Within ML-r2SCAN meta-GGA, Li$_{5}$As$_{4}$ (space group C2/m) is found to have a resistivity at 300 K of 59 μΩ cm.
Within ML-r2SCAN meta-GGA, Ba2TbY6Pu4S16 (space group P4/nmm) is found to have a resistivity at 300 K of 88 μΩ cm.
Within ML-r2SCAN meta-GGA, Cu$_{4}$Se (space group P$\bar{4}$2$_{1}$c) is found to have a resistivity at 300 K of 39.1 μΩ cm.
Within ML-DFT (PBEsol), AlZn$_{3}$Ir$_{4}$ (space group Im$\bar{3}$m) is found to have a resistivity at 300 K of 4.14 μΩ cm.
Si$_{8}$Y$_{3}$N$_{4}$ (space group C2/m) was studied in ML-r2SCAN meta-GGA, where its resistivity at 300 K equals 51 μΩ cm.
Within ML-r2SCAN meta-GGA, DySrTe$_{2}$ (space group R$\bar{3}$m) is found to have a resistivity at 300 K of 36.1 μΩ cm.
Within ML-r2SCAN meta-GGA, In$_{4}$IrNiY$_{2}$ (space group Amm2) is found to have a resistivity at 300 K of 29.9 μΩ cm.
Fe$_{3}$Te$_{3}$Pd$_{6}$Rh$_{5}$ (space group R$\bar{3}$c) was studied in ML-r2SCAN meta-GGA, where its resistivity at 300 K equals 52 μΩ cm.
Within ML-PBEsol + spin-orbit coupling, Al$_{13}$Ag$_{2}$ (space group P$\bar{1}$) is found to have a resistivity at 300 K of 6.2 μΩ cm.
Within ML-PBEsol + spin-orbit coupling, Re$_{2}$Ag (space group P6$_{3}$/mmc) is found to have a resistivity at 300 K of 26.0 μΩ cm.
Within ML-DFT (PBEsol), Al$_{8}$NbSc$_{6}$Zr (space group Pnn2) is found to have a resistivity at 300 K of 42.9 μΩ cm.
Lu5Tl4B8 (space group R-3m) was studied in ML-r2SCAN meta-GGA, where its resistivity at 300 K equals 29.6 μΩ cm.
Within ML-r2SCAN meta-GGA, La$_{3}$GeSe$_{2}$ (space group Immm) is found to have a resistivity at 300 K of 25.7 μΩ cm.
Within ML-r2SCAN meta-GGA, HfMnGe2 (space group P4/mmm) is found to have a resistivity at 300 K of 34.9 μΩ cm.
Within ML-r2SCAN meta-GGA, IrOsRe$_{6}$ (space group P$\bar{6}$m2) is found to have a resistivity at 300 K of 15.8 μΩ cm.
Within ML-r2SCAN meta-GGA, Sc4Mg9C3 (space group Pbcn) is found to have a resistivity at 300 K of 25.4 μΩ cm.